Surrogate-model predictions

Fm-3m KBr (110) on top of P-3m1 CaZn2P2 (10-11); ML-predicted r2SCAN+rVV10; work of interfacial separation 0.4 J m⁻²
Pm-3m TmAu (100) on top of P-4m2 HgCdTe2 (100) [zincblende (110)]; ML-predicted r2SCAN+rVV10 (remark: this method failed a lab check: work of separation); work of interfacial separation 2 J m⁻²
R-3m Sr3V2O8(01-12) on Pnma LaCrO3(100); ML-predicted r2SCAN+rVV10; work of interfacial separation 1.6 J m⁻²
Pbam Y4C5(100) on P63/mmc NiAs(10-11); ML-predicted r2SCAN+rVV10; work of interfacial separation 2.2 J m⁻²
Im-3m Nb (111) on top of Fm-3m Rh (111); ML-predicted r2SCAN+rVV10; work of interfacial separation 4.9 J m⁻²
P63/mmc Ti2GaN (0001) on top of R-3c Ga2O3 (01-12); ML-predicted r2SCAN+rVV10 (remark: this method failed a lab check: work of separation); work of interfacial separation 4.2 J m⁻²
P-3m1 Mg3Nb6O11(10-10) on Pmc21 InGaN2(100) [wurtzite (11-20)]; ML-predicted r2SCAN+rVV10; work of interfacial separation 1.8 J m⁻²
P6/mmm TiB2(0001) on R-3 CaPtF6(01-12); ML-predicted r2SCAN+rVV10 (remark: this method failed a lab check: work of separation); work of interfacial separation 6.4 J m⁻²